Q: What does ML-r²SCAN+rVV10 give for bilayer La2PI2 (remark: this method failed a lab check)?
A: The interfacial work of separation is 0.207 J/m2.

Q: What does ML-DFT (r2SCAN) give for triclinic PbCs₂Te₂ in P1̄, #2?
A: The predicted VBM–CBM gap is 1.53 eV.

Task: estimate the ML-r²SCAN+rVV10 with HSE06 band edges result for hexagonal hafnium (0001) on top of tetragonal magnesium niobate (101) (remark: this method failed a lab check).
Answer: n-type SBH 0.21 eV

Q: What does an ML model of a dielectric-dependent hybrid + spin-orbit coupling give for the β-(Al₀.₇₅Ga₀.₂₅)₂O₃–β-AlIn₀.₅Ga₀.₅O₃ heterointerface, coherently strained to (2̄01)-oriented β-Al₀.₇₅In₀.₅Ga₀.₇₅O₃ (remark: this method failed a lab check)?
A: The conduction band step from β-Al₁.₅Ga₀.₅O₃ to β-AlIn₀.₅Ga₀.₅O₃ is -0.75 eV.

Task: estimate the ML-DFT (r2SCAN) result for the (001) surface plane of tetragonal MgCsP in P4/nmm, #129.
Answer: E_vac − E_VBM 1.44 eV

Q: What does ML-RPBE give for the (310) surface plane of monoclinic Bi₂AuPd₄ in C2/m, #12?
A: The hydrogen adsorption energy calculated with the RPBE functional is -0.08 eV.

Q: What does ML-r²SCAN+U give for Ba/Al site exchange in rhombohedral Al₆Ba₄O₁₃ in R32, #155 (charge: 0)?
A: The site-exchange energy for two neighboring atoms is 3.94 eV.

Task: estimate the ML-DFT (r2SCAN) result for the (111) surface of CrGa3 in Pm-3m.
Answer: E_surf 0.60 J/m2

Q: What does ML-hybrid DFT (HSE06) give for rhombohedral WZnCa₂O₆ in R3, #146?
A: The ε_inf is 4.08.

Q: What does ML-DFT (r2SCAN) give for trigonal WGaAlO₆ in P3̄1c, #163?
A: The E_f is -2.46 eV atom⁻¹.

Task: estimate the ML-r²SCAN with HSE06 band edges result for substitutional C on the As site in orthorhombic FeAs₄ in C222₁, #20 (remark: further charges may be stable).
Answer: charge-state transition level (0/1-) referenced to the VBM 0.71 eV

Task: estimate the ML-DFT (r2SCAN) result for Ca2N on diamond(001).
Answer: interface energy E_int 3.58 J/m2